# Neural-network predictions for materials that may not exist (not first-principles results)

When the Ni1 O6 Ta1 V1(001) surface [#1] (from the bulk band edges) is calculated with ML-hybrid DFT (HSE06), the ionization energy is 8.44 eV. When O32 Sn3 Sr24 Zr1 [#221] is calculated with ML-hybrid DFT (HSE06), the estimated bandgap is 3.99 eV. We ran ML-r2SCAN+rVV10 on glassy germanium-selenium-sulfur (16 at.% Ge, 68 at.% Se and 16 at.% S) (remark: a learned potential made the glass) and found that its material density is 3.84 g/cc. We ran ML-hybrid DFT (HSE06) on the (001) surface of Zr4Ti3GeO16 [Pm] (from the bulk band edges) and found that its ionization energy is 8.66 eV. When Si2N2O(010) with a Pt(111) overlayer, coincidence cell 4 is calculated with ML-r2SCAN+rVV10 with HSE06 band edges (remark: this method failed a lab check), the n-type Schottky barrier height is 4.72 eV. We ran ML-DFT (r2SCAN) on the Co1 Ta3(210) surface [#223] and found that its surface energy is 2.91 J m⁻². We ran ML-r2SCAN+U on Co3 O21 Te3 V2 Zn6 [#12] and found that its elastic shear modulus is 47.4 GPa. When the Cu1 Fe1 Ni1 V1(001) surface [#123] is calculated with an ML model of the study of adsorption in HSE06+D4 (starting from r2SCAN's structures), the ΔE_ads of F (HSE06-D4) is -1.30 eV.